# A fitted model's guesses (not calculations)

Calculations on Cd2OSe in Cmc21 with ML-r²SCAN yield a largest shear thickness coupling k2 of 27.0 %.
Calculations on AsP2 in P43212 with ML-r²SCAN yield a largest shear thickness coupling k2 of 0.1 %.
Calculations on CuEuPSe4 in Ama2 with ML-PBEsol+U yield a largest shear thickness coupling k2 of 6.4 %.
Calculations on BaCaLa2Co2Bi2O12 in P1 with ML-r²SCAN+U and HSE06 yield a largest shear thickness coupling k2 of 0.9 %.
With ML-r²SCAN, we obtain for Na3SeO3F3 in R3 a largest shear thickness coupling k2 of 4.4 %.
With ML-r²SCAN, we obtain for CuMg2InS4 in I-4 a largest shear thickness coupling k2 of 3.3 %.
Calculations on Be6BMo2P5 in P1 with ML-r²SCAN yield a largest shear thickness coupling k2 of 1.5 %.
With ML-r²SCAN, we obtain for BaMo2O7 (barium dimolybdate) in Cc a largest shear thickness coupling k2 of 17.4 %.
Calculations on LiGaSeS in Cc with ML-r²SCAN+rVV10 and r²SCAN yield a largest shear thickness coupling k2 of 1.7 %.
With ML-r²SCAN+rVV10 and r²SCAN, we obtain for ordered Sn0.75Ge0.25Se in Pm a largest shear thickness coupling k2 of 1.4 %.
Calculations on Li2MnSnO4 in Pc with ML-r²SCAN yield a largest shear thickness coupling k2 of 16.6 %.
Calculations on Y3WO6(TmO3) in P63 with ML-r²SCAN yield a largest shear thickness coupling k2 of 2.0 %.
Calculations on NiSnO3 (nickel(II) stannate) in R3c with ML-r²SCAN yield a largest shear thickness coupling k2 of 1.1 %.
Calculations on ZnNiSe2 in C2 with ML-r²SCAN yield a largest shear thickness coupling k2 of 1.1 %.
Calculations on Bi6GaNb3O18 in P1 with ML-r²SCAN yield a largest shear thickness coupling k2 of 34.9 %.
With ML-r²SCAN, we obtain for BaY6Be2RuO16 in P-6 a largest shear thickness coupling k2 of 2.1 %.
Calculations on YScMo2N6 in Cm with ML-r²SCAN yield a largest shear thickness coupling k2 of 9.0 %.
With ML-r²SCAN, we obtain for Cu2MgSiTe4 in Pmn21 a largest shear thickness coupling k2 of 0.1 %.
Calculations on Rb3Co2F7 in C2 with ML-r²SCAN+U and HSE06 yield a largest shear thickness coupling k2 of 0.1 %.
With ML-r²SCAN, we obtain for ordered Cd0.5Hg0.5Se in Pna21 a largest shear thickness coupling k2 of 3.5 %.
With ML-r²SCAN, we obtain for KSnIO6 in P6322 a largest shear thickness coupling k2 of 0.0 %.
With ML-r²SCAN, we obtain for RbBrO3 in R3m a largest shear thickness coupling k2 of 12.2 %.
Calculations on BeSiHgS4 in P31m with ML-r²SCAN yield a largest shear thickness coupling k2 of 2.5 %.
With ML-r²SCAN, we obtain for CuZn2AlP4 in I-4 a largest shear thickness coupling k2 of 0.1 %.